{"formula": "cubic Au(111) on an orthorhombic SrSi6N8(100) substrate", "xc": "ML-r2SCAN+rVV10 with HSE06 band edges", "remark": "this method failed a lab check", "electron barrier [eV]": 2.29}
{"formula": "amorphous SiO2/HfO2 with a dipole layer of Gd oxide (10.9×10¹⁴ cations/cm²)", "xc": "ML-DFT-r2SCAN", "remark": "a learned potential made the glass; this method failed a lab check; the HfO2 is largely crystalline", "threshold shift [V]": -0.446}
{"formula": "Al2SiO5", "sg": "Pnma", "xc": "ML-GW (G₀W₀@r2SCAN)", "predicted band gap [eV]": 8.63}
{"formula": "Na9Tl2InCl14", "sg": "P3m1", "xc": "ML-DFT-r2SCAN", "remark": "without LO-TO splitting", "highest zone-center phonon frequency [cm-1]": 279}
{"formula": "InAs1−xPx (x = 0.9375)/InAs1−xPx (x = 0.8125) heterojunction, pseudomorphic on ZnSe(001)", "xc": "ML-HSE06 + spin-orbit coupling", "remark": "this method failed a lab check", "electron barrier from the first layer into the second [eV]": -0.04}
{"formula": "Nd2MgPbO6", "sg": "P2_1/c", "xc": "ML-DFT-r2SCAN", "bulk modulus [GPa]": 142}
{"formula": "LiGaSiS4", "sg": "I-4", "case": "S vacancy", "xc": "ML-DFT-HSE06", "remark": "further charges may be stable", "transition level above valence band (0/-1) [eV]": 3.30}
{"formula": "MnFe4Al", "sg": "Pmma", "xc": "ML-DFT-r2SCAN", "phonon-limited resistivity at 300 K [μΩ cm]": 33.8}
{"formula": "cubic LaRu2(100) on a monoclinic Ga2O3(100) substrate", "xc": "ML-r2SCAN+rVV10 with HSE06 band edges", "remark": "this method failed a lab check", "electron barrier [eV]": 0.10}
{"formula": "Ba2Ti3O8", "sg": "C2/m", "xc": "ML-DFT-r2SCAN", "remark": "without LO-TO splitting", "highest zone-center phonon frequency [cm-1]": 684}
{"formula": "palladium containing dissolved carbon at 500 kelvin", "xc": "ML-DFT-r2SCAN", "free energy of segregation to grain boundaries [eV]": -0.27}
{"formula": "1L α-In2Se3 (octahedral In down) contacted by Re(0001)", "xc": "ML-r2SCAN+rVV10 with HSE06 band edges", "remark": "this method failed a lab check", "electron barrier [eV]": -0.20}
{"formula": "melt-quenched amorphous Y0.38Al0.33Sc0.2Si0.09O1.55", "xc": "an ML model of a learned potential", "density [g/cm³]": 4.02}
{"formula": "Nb3Rh/ZnO(0001) Schottky contact", "xc": "ML-r2SCAN with HSE06 band edges", "remark": "this method failed a lab check", "electron barrier [eV]": -0.66}
{"formula": "SrZrO3/Ba0.5Sr0.5Hf0.25Ti0.75O3 on LaGa0.25Sc0.75O3(001)", "xc": "an ML model of a dielectric-dependent hybrid + spin-orbit coupling", "remark": "this method failed a lab check", "electron barrier from the first layer into the second [eV]": -1.75}
{"formula": "Ge0.96875Sn0.03125/Ge on Ge(110)", "xc": "ML-HSE06 + spin-orbit coupling", "remark": "this method failed a lab check", "hole barrier from the first layer into the second [eV]": 0.08}
{"formula": "Zr2Nb2H2C", "sg": "Pbam", "case": "(130) surface plane", "xc": "ML-DFT-r2SCAN", "work function [eV]": 3.81}
{"formula": "MgBeSiB5", "sg": "Cmce", "xc": "ML-DFT-r2SCAN", "remark": "without LO-TO splitting", "highest zone-center phonon frequency [cm-1]": 1020}
{"formula": "TaInP2", "sg": "Pnma", "case": "(100) surface plane", "xc": "ML-DFT-r2SCAN", "work function [eV]": 4.66}
{"formula": "Tm3BC3", "sg": "Cmcm", "xc": "ML-r2SCAN+rVV10", "shear modulus [GPa]": 59}
{"formula": "Li4GeO4", "sg": "P-1", "case": "Sn on the Ge site (Sn_Ge)", "xc": "ML-DFT-HSE06", "remark": "further charges may be stable", "transition level above valence band (+1/0) [eV]": 1.08}
{"formula": "Ga4BiSb3", "sg": "R3m", "case": "neutral Sb vacancy (V_Sb), Sb-rich", "xc": "ML-DFT-r2SCAN", "formation energy [eV]": 2.55}
{"formula": "SrO3", "sg": "Aea2", "case": "N on O's site", "xc": "ML-DFT-HSE06", "remark": "further charges may be stable", "transition level above valence band (0/-1) [eV]": 3.11}
{"formula": "amorphous SiO2/HfO2 with an oxide layer of 75% In and 25% Lu", "xc": "ML-DFT-r2SCAN", "remark": "a learned potential made the glass; this method failed a lab check; the HfO2 is largely crystalline", "threshold shift [V]": -0.159}
{"formula": "tetragonal TiAl3(101) on a cubic DyNiSb(110) substrate", "xc": "ML-r2SCAN+rVV10 with HSE06 band edges", "remark": "this method failed a lab check; 4f levels left out", "electron barrier [eV]": 0.17}
{"formula": "CdZrS3", "sg": "C2/m", "case": "neutral S vacancy (V_S), S-rich", "xc": "ML-r2SCAN+rVV10", "formation energy [eV]": 2.74}
{"formula": "tetragonal Ba2OTe(001) grown on orthorhombic SiS2(010)", "xc": "ML-r2SCAN+rVV10 with HSE06 band edges", "valence offset (film less substrate) [eV]": 2.58}
{"formula": "melt-quenched amorphous Si0.06As0.39Sb0.55", "xc": "ML-r2SCAN+rVV10", "remark": "a learned potential made the glass", "formation energy [eV/atom]": 0.11}
{"formula": "Ni12Zn12In2Te13O13", "sg": "R3", "xc": "ML-HSEsol", "predicted band gap [eV]": 0.44}
{"formula": "crystalline Mo3W in contact with amorphous Al2O3", "xc": "ML-DFT-r2SCAN", "remark": "a learned potential made the glass; this method failed a lab check", "effective work function [eV]": 4.23}
{"formula": "PbTiO3/BaxPb1−xHfO3 (x = 0.5) heterojunction, pseudomorphic on NdScO3(001)", "xc": "an ML model of a dielectric-dependent hybrid + spin-orbit coupling", "remark": "this method failed a lab check", "hole barrier from the first layer into the second [eV]": 0.53}
{"formula": "Mg", "sg": "Im-3m", "case": "dilute Sb solute", "xc": "ML-DFT-r2SCAN", "heat of solution from its element [eV]": -0.47}